SiO2(0001) (quartz type) covered by Ag(111) was studied in ML-r2SCAN+rVV10 with HSE06 band edges, where its Schottky barrier to the conduction band equals 2.22 eV.
B-type pentoxide-structured Ta2O5(111) covered by Fe(110) was studied in ML-r2SCAN+rVV10 with HSE06 band edges, where its Schottky barrier to the conduction band equals 0.91 eV.
Within ML-r2SCAN+rVV10 with HSE06 band edges, Ir(111) on HfSiO4(101) (zircon structure) is found to have a Schottky barrier to the conduction band of 4.51 eV.
scheelite-structured HfGeO4(001) covered by Pd(111) was studied in ML-r2SCAN+rVV10 with HSE06 band edges, where its Schottky barrier to the conduction band equals 2.34 eV.